Calculated results with some random noise added

With approximate HSE06, we obtain for Ge on the Al site in α-Al2O3 [R-3c] a CBM-referenced depth of ε(+1/-1) of 2.47 eV.
With approximate HSE06, we obtain for substitutional F on the O site and a vacancy left by a missing Si atom on neighbouring sites in HfSiO4 [I41/amd] (remark: the host may rearrange around F_O–v_Si(0); F_O–v_Si can rearrange into a lower defect) a 0/-3 level below the conduction band minimum of 5.07 eV.
With approximate HSE06, we obtain for C on O's site next to Zr on Hf's site in polar orthorhombic HfO2 (remark: the host may rearrange around C_O–Zr_Hf(+4); C_O–Zr_Hf(+4) may not be converged) a ε(+4/+3) measured down from the conduction band edge of 3.32 eV.
Calculations on Al on Ga's site next to Mn on Ga's site in wurtzite GaN with approximate HSE06 yield a depth of the +1/0 level below the CBM of 1.74 eV.